Machine-learning estimates for real and hypothetical materials (not first-principles results):

Q: What does ML-r2SCAN + SOC give for Na₃TeI (P2₁/m)?
A: The spin-splitting energy ΔE (VB) is 0.00 meV.

Task: estimate the ML-r2SCAN + SOC result for InAgSeS (Cc).
Answer: spin-splitting energy ΔE (VB) 7.20 meV

Q: What does ML-r2SCAN + SOC give for GaLiCs₂As₂ (P1̄)?
A: The spin-splitting energy ΔE (VB) is 0.00 meV.

Q: What does ML-r2SCAN + SOC give for K3BiSc2Se6 (C2/m)?
A: The spin-splitting energy ΔE (VB) is 0.00 meV.